These calculated values have been blurred a little, so none is exact.

The approximate DFT-r2SCAN result for the energy to transfer the dopant from the In<sub>0.5</sub>Ga<sub>0.5</sub>As interior to the interface of the In<sub>0.5</sub>Al<sub>0.5</sub>As/In<sub>0.5</sub>Ga<sub>0.5</sub>As(001) heterojunction with an interfacial F interstitial (areal density 0.72 × 10¹⁴ cm⁻²) is -0.57 eV.
Evaluating the valence band lineup (PtSSe measured from ZnPS<sub>3</sub>) for the 2D heterostructure ZnPS<sub>3</sub>/PtSSe (remark: this method failed a lab check: barrier for holes) with approximate r2SCAN+rVV10 with HSE06 band edges gives 0.81 eV.
The approximate DFT-r2SCAN functional places the ΔG<sub>seg</sub> at grain boundaries for the Ir(B) alloy at 650 K at -1.9 eV.
Evaluating the binding energy E<sub>b</sub> (positive = bound) for n-type limit, E<sub>F</sub> = E<sub>c</sub> for a sodium–hydrogen defect pair (Na<sub>Cu</sub>–H<sub>i</sub>) in cuprite Cu<sub>2</sub>O (remark: Na_Cu–H_i(-1) is lower with its parts further apart; the host may rearrange around H_i(-1)) with approximate DFT-HSE06 gives about -0.60 eV.
System: a copper–sulfur defect pair (Cu<sub>Ga</sub>–S<sub>As</sub>) in zinc blende GaAs (F-43m, #216); functional: approximate DFT-r2SCAN; binding energy E<sub>b</sub> (positive = bound) for Cu<sub>Ga</sub><sup>2-</sup> + S<sub>As</sub><sup>+</sup> -> (Cu<sub>Ga</sub>-S<sub>As</sub>)<sup>-</sup>: 0.93 eV.
In approximate DFT-r2SCAN, the energy to transfer the dopant from the Al<sub>0.25</sub>Ga<sub>0.75</sub>N interior to the interface associated with Cd in place of Al or Ga at the interface of Al0.25Ga0.75N on GaN(0001) (2.85×10¹⁴ per cm²) is about -0.04 eV.
Result for Br in Al at 550 K, approximate DFT-r2SCAN level, strongest segregation energy: -2.06 eV.
In approximate r2SCAN+rVV10 with HSE06 band edges, the valence band lineup (SnS measured from LaOI) associated with LaOI on SnS (remark: this method failed a lab check: barrier for holes) is about 2.29 eV.
Approximate r2SCAN+rVV10 with HSE06 band edges puts the conduction band lineup (Lu<sub>2</sub>Si<sub>2</sub>O<sub>7</sub> measured from Mg<sub>2</sub>V<sub>2</sub>O<sub>7</sub>) for the β-Lu<sub>2</sub>Si<sub>2</sub>O<sub>7</sub>(110)/β-Mg<sub>2</sub>V<sub>2</sub>O<sub>7</sub>(001) interface at about 2.91 eV.
For the interface between BaCa and a-SiO<sub>2</sub> (remark: a learned potential made the glass; doubtful), the p-type barrier height expected from approximate r2SCAN with HSE06 band edges is about 6.15 eV.
For a system consisting of a germanium–nitrogen defect pair (Ge<sub>Ga</sub>–N<sub>O</sub>) in monoclinic Ga<sub>2</sub>O<sub>3</sub>, the approximate DFT-HSE06 binding energy E<sub>b</sub> (positive = bound) for neutral defects is 2.47 eV.
When Cl-doped Rh at 650 K is treated with approximate DFT-r2SCAN, the strongest segregation energy is about -1.84 eV.
For the 2D heterostructure BiOCl/WS<sub>2</sub>, approximate r2SCAN+rVV10 with HSE06 band edges gives the conduction band lineup (BiOCl measured from WS<sub>2</sub>) as about -0.86 eV.
The approximate DFT-HSE06 prediction for the migration barrier in the (0 0 1) plane of interstitial molybdenum (Mo<sub>i</sub>) diffusion in hexagonal BN (2+ charge state, unpaired electrons: 2) is about 2.13 eV.
The table lists the approximate PBE0 metastable (0/−) thermodynamic transition level above the valence band edge for a germanium–vacancy defect pair (Ge<sub>Y</sub>–v<sub>O</sub>) in C-type Y<sub>2</sub>O<sub>3</sub> as about 4.87 eV.
The entry for an antimony–selenium defect pair (Sb<sub>Si</sub>–Se<sub>Si</sub>) in c-Si records the approximate DFT-HSE06 binding energy E<sub>b</sub> (positive = bound) for E<sub>F</sub> = E<sub>v</sub> + E<sub>g</sub>/2 as 0.3 eV.
Next is the Se-for-Si substitution at plane 1, site 1 (4-fold coordinated by Si) in a-Pt<sub>0.50</sub>Si<sub>0.50</sub>-on-Si contact sample 1, where approximate r2SCAN (Ansatz, on VASP's structure, k points: 4) puts the E<sub>seg</sub> relative to the bulk at about -1.5 eV.
